Estimates for ideal, clean interfaces

## CeO2(111) covered by VH2(111)
estimated r2SCAN+rVV10 results
remark: this method failed a lab check: work of separation
work of separation: 1.13 J/m²

## Ba2BiSbO6(10-14) covered by ScNiSb(110)
estimated r2SCAN+rVV10 results
work of separation: 1.93 J/m²

## CdZnTe2(112) [zincblende (110)] covered by TaSb2(001)
estimated r2SCAN+rVV10 results
remark: this method failed a lab check: work of separation
work of separation: 1.25 J/m²

## WO2(111) (tugarinovite structure)/Ni(111) interface
estimated r2SCAN+rVV10 results
remark: this method has passed no lab check, and failed one on pairs that react
work of separation: 2.19 J/m²

## Nb5B6(010) covered by body-centered cubic W(111)
estimated r2SCAN+rVV10 results
work of separation: 4.81 J/m²

## Ba2PbO4(112) covered by Ge4As2Te7(0001)
estimated r2SCAN+rVV10 results
work of separation: 0.51 J/m²

## B-terminated MgB2(10−14) (aluminium diboride structure)/Pt(001) interface
estimated r2SCAN+rVV10 results
remark: this method has passed no lab check, and failed one on pairs that react
work of separation: 4.3 J/m²

## BaMg2P2(10-11) covered by CuPN2(101)
estimated r2SCAN+rVV10 results
work of separation: 1.99 J/m²

## CuAlS2(101) covered by NdPO4(001)
estimated r2SCAN+rVV10 results
work of separation: 0.8 J/m²

## LaPb3(110) covered by Co2MnSi(110)
estimated r2SCAN+rVV10 results
work of separation: 2.08 J/m²

## CuSe2(010) covered by NbGa3(001)
estimated r2SCAN+rVV10 results
work of separation: 2.03 J/m²

## Ti8C5(0001) covered by Ta5N6(0001)
estimated r2SCAN+rVV10 results
work of separation: 2.76 J/m²

## Ta3N5(110) (pseudobrookite structure)/Zr(0001) interface
estimated r2SCAN+rVV10 results
remark: this method failed its lab check
work of separation: 3.75 J/m²

## BeAl2O4(101) (olivine structure)/Pt3Sn(111) interface
estimated r2SCAN+rVV10 results
remark: this method failed a lab check: a work of adhesion's change between two substrates
work of separation: 1.31 J/m²

## Be(10-10) covered by LaMg(110)
estimated r2SCAN+rVV10 results
work of separation: 2.48 J/m²

## TiAl(110) covered by V2GaC(0001)
estimated r2SCAN+rVV10 results
work of separation: 4.16 J/m²